A fitted model's guesses for possibly hypothetical materials (not first-principles results):

formula; symmetry; system; method; E_vac − E_VBM [eV]
La4AlFeBi2N8; R3m; (11-20) surface; ML-r2SCAN+rVV10; 3.3
NiMn2O6 (321); Pnnm, no. 58; -; ML-r2SCAN+rVV10; 7.2
SrFeAlO4; I-4; (100) surface; ML-r2SCAN+U; 5.9
KTlGa2Te3 (110); C2/m, no. 12; -; ML-r2SCAN+rVV10; 4.4
La8MnIr2O18; Pma2; (010) surface; ML-r²SCAN; 3.8
HgCa3Te4 (101); I-42m, no. 121; -; ML-r2SCAN+rVV10; 5.3
H2HfN2; P-3m1; (0001) surface; ML-r²SCAN; 3.6
LaWO4Cl (302); P2_1/c, no. 14; -; ML-r²SCAN; 7.9